KSr2TiI3N2 | ML-estimated electron affinity E_A | 2.3 eV